Task: estimate the ML-r2SCAN result for Zr₃CoPt₃Si₂ (P-62m).
Answer: plasma energy 2.54 eV

Q: What does ML-r2SCAN give for MgBeSe₂ (Pna2₁)?
A: The static relative permittivity is 7.5.

Task: estimate the ML model of the study of a defect (r2SCAN, against HSE06's band edges, with one trapped carrier's self-interaction removed) result for Co on Se's site in La4O4TeSe (P4/mmm) (remark: further charges may be stable).
Answer: E_form (mid-gap Fermi level, growth conditions favoring the defect) 1.66 eV

Task: estimate the ML-r2SCAN+rVV10 result for the Sr₁₁InP₉(1 1 0) surface (P4₂/n) (from the bulk band edges).
Answer: E_vac − E_VBM 3.22 eV